At the ML model of the study of adsorption in HSE06 (starting from r²SCAN's structures) level, the (100) face of Sr6Si2Bi [Immm] shows an adsorption energy of O by HSE06 of -2.40 eV. According to ML-HSE06 + spin-orbit coupling, the CdS1−xSex (x = 0.875)/Al0.375Ga0.625As0.375Sb0.625 heterojunction, pseudomorphic on InAs(001) (remark: this method failed a lab check) has an electron barrier from the first layer into the second of 0.73 eV. According to ML-r²SCAN+rVV10, monolayer bismuth oxyiodide/gold(110) has a unrelaxed work of separation of 0.52 J/m². At the ML-HSEsol level, ReOsGeAl2Si [C2] (remark: without LO-TO splitting) shows a highest zone-center phonon frequency of 474 cm⁻¹. At the ML-r2SCAN level, the (101) face of Y13Th3As15P2 [P2_1/c] shows a surface energy of 0.92 J/m². According to ML-HSE06, the (112) face of distrontium magnesium disilicate [C2/c] (from the bulk band edges) has an ionization potential of 7.84 eV. According to ML-r2SCAN, Si5Sn10Mo3W6Au6 [P4/nmm] has a plasma frequency of 2.68 eV. At the ML-r²SCAN+rVV10 with HSE06 band edges level, Cu(001) on In2O3(110) (bixbyite structure) shows an electron barrier of -0.06 eV. According to ML-r2SCAN, YSc3Ni3O9 [P-1] has a formation energy of -2.82 eV per atom. According to ML-HSE06, Hg3Te2Se [Imm2] has a predicted band gap of 0.00 eV. According to ML-HSE06, the (100) face of manganous oxide [Pnnm] (from the bulk band edges) has an ionization potential of 4.99 eV. According to ML-r²SCAN+rVV10, the indium phosphide (100)/dimolybdenum carbide (101) interface (remark: this method failed a lab check) has a work of separation of 3.29 J/m².